A fitted model's guesses for possibly hypothetical materials.

crystal, space group, system, theory, remark, result
P4_2/mnm molybdenum dioxide (100)/F-43m cadmium selenide (100), -, -, ML-r2SCAN+rVV10, this method failed a lab check, work of separation W_sep 0.50 J/m²
Ba3Sr3Au4Sc4O10, R3, temperature: 300, ML-r²SCAN, -, "average LTC at 300 K excluding isotope scattering, from r2SCAN Boltzmann transport calculations 1.08 W/m-K"
PdWO4, P2/m, -, ML-r2SCAN+U, -, average electron effective mass 1.19 m0
tetragonal GaZnNi4, "I4/mcm, No. 140", -, ML-r²SCAN, -, ω_p 4.51 eV